Q: What does ML-r2SCAN+rVV10 with HSE06 band edges give for AlF₃ (0001) on As₂Te₃ (001)?
A: The conduction band step from As₂Te₃ to AlF₃ is 2.32 eV.

Task: estimate the ML-r2SCAN+rVV10 with HSE06 band edges result for BAs (100) on BaTe₃ (001).
Answer: conduction band step from BaTe₃ to BAs 0.97 eV

Q: What does ML-r2SCAN+rVV10 with HSE06 band edges give for P21/m V2O5(001) on Pnma GeSe(100)?
A: The conduction band step from GeSe to V₂O₅ is -0.89 eV.

Task: estimate the ML-r2SCAN+rVV10 with HSE06 band edges result for Zn₂SnO₄ (001) [spinel (100)] on SrF₂ (111).
Answer: conduction band step from SrF₂ to Zn₂SnO₄ -3.19 eV